# Values estimated by a neural network (not first-principles results)

P63/mmc Sm(0001) on I4/mmm BaO2(001), fit 2; ML-r2SCAN+rVV10 with HSE06 band edges (remark: this method failed a lab check; 4f levels left out); electron barrier height: 0.98 eV
P63/mmc La(0001) on F-43m GaP(110); ML-r2SCAN+rVV10 with HSE06 band edges (remark: this method failed a lab check); electron barrier height: 1.13 eV
Fd3̄m ZrMo₂(111) on F4̄3m AlSb(100); ML-r2SCAN+rVV10 with HSE06 band edges (remark: this method failed a lab check); electron barrier height: 0.95 eV
P3̄m1 PtSe₂(0001) on I222 Ag₂BaSnSe₄(001); ML-r2SCAN+rVV10 with HSE06 band edges (remark: this method failed a lab check); electron barrier height: 0.67 eV
Fm3̄m Au(111) on Pnma Sr₂Ge(100); ML-r2SCAN+rVV10 with HSE06 band edges (remark: this method failed a lab check); electron barrier height: 0.56 eV
Pm3̄n Mo₃Ga(100) on F4̄3m InSb(100); ML-r2SCAN+rVV10 with HSE06 band edges (remark: this method failed a lab check); electron barrier height: 0.01 eV
P42/mnm IrO2(100) on R-3m CuInO2(11-20); ML-r2SCAN+rVV10 with HSE06 band edges (remark: this method failed a lab check); electron barrier height: 0.70 eV
Cmcm ZrSi(001) on R-3m BaTiF6(01-12); ML-r2SCAN+rVV10 with HSE06 band edges (remark: this method failed a lab check); electron barrier height: 0.46 eV
I4/mmm In(101) on P4₂/mbc PdSe(001); ML-r2SCAN+rVV10 with HSE06 band edges (remark: this method failed a lab check); electron barrier height: 0.06 eV
Pm3̄m LuMg(111) on Pnma MoO₃(100); ML-r2SCAN+rVV10 with HSE06 band edges (remark: this method failed a lab check); electron barrier height: 0.14 eV
Pm3̄m TmMg(110) on P2₁/c As₂S₃(010); ML-r2SCAN+rVV10 with HSE06 band edges (remark: this method failed a lab check; 4f levels left out); electron barrier height: 1.43 eV
R-3m Sb(0001) on R-3 ZnPtF6(01-12); ML-r2SCAN+rVV10 with HSE06 band edges (remark: this method failed a lab check); electron barrier height: 0.56 eV
Pnma Ni₂Si(101) on P4mm BaTiO₃(110); ML-r2SCAN+rVV10 with HSE06 band edges (remark: this method failed a lab check); electron barrier height: 0.03 eV
Cmcm YGe(010) on Fddd Ag2SO4(011), fit 2; ML-r2SCAN+rVV10 with HSE06 band edges (remark: this method failed a lab check); electron barrier height: 0.44 eV
P6₃/mmc Be(0001) on Fm3̄m Li₃Sb(110), fit 3; ML-r2SCAN+rVV10 with HSE06 band edges (remark: this method failed a lab check); electron barrier height: 0.30 eV
P-62m Pd2Ge(10-10) on P-6m2 InSe(0001); ML-r2SCAN+rVV10 with HSE06 band edges (remark: this method failed a lab check); electron barrier height: -0.11 eV